Cu2ZnSiTe4(110)/RbSmO2(10-14) stack; ML-r2SCAN+rVV10 with HSE06 band edges (remark: 4f levels left out); valence band offset of Cu2ZnSiTe4 with respect to RbSmO2 1.42 eV
Pt5ScB (space group P4/mmm, no. 123); ML-r2SCAN; Drude plasma frequency 4.63 eV
In0.3125Ga0.6875As0.6875Sb0.3125/InAs0.0625P0.9375 on InP(001); ML-HSE06 + spin-orbit coupling (remark: this method failed a lab check); valence band offset of In0.3125Ga0.6875As0.6875Sb0.3125 with respect to InAs0.0625P0.9375 0.74 eV
1L-α-In2Se3 (tetrahedral In down) contacted by NbS2; ML-r2SCAN+rVV10; energy per unit area to separate the interface into unrelaxed slabs 0.26 J/m2
GaMg4Ni15 (space group P4/mmm, no. 123); ML-r2SCAN; Drude plasma frequency 4.27 eV
Zn3Li3B3As4P2 (space group Cmme, no. 67); ML-r2SCAN; average lattice thermal conductivity κL at 300 K without isotope scattering (Boltzmann transport equation, r2SCAN) 2.65 W/(m·K)
1L-GaSe contacted by ZrSiS; ML-r2SCAN+rVV10; energy per unit area to separate the interface into unrelaxed slabs 0.27 J/m2
ZrBa6S8 (space group Fm-3m, no. 225); ML-r2SCAN+rVV10; effective mass of holes 1.59 m_0